Machine-learning estimates, not calculations

With ML-HSE06 hybrid DFT, we obtain for the In–N complex (In_Zr–N_O) in zircon-type ZrSiO4 (remark: shallow levels aren't counted) a (4+/3+) transition level above the valence band of 1.04 eV.
With ML-predicted HSE06 hybrid DFT, we obtain for Fe on Al's site next to Y on Al's site in α-Al2O3 in R-3c a binding energy E_b ((Fe_Al-Y_Al)^{1-} from Fe_Al^{1-} + Y_Al^{0}, positive means attraction) of 0.23 eV.